# Surrogate-model predictions for materials that may not exist (not simulated directly)

## amorphous As46Se45Si9
an ML model of a learned potential results
density: 3.97 g/cm³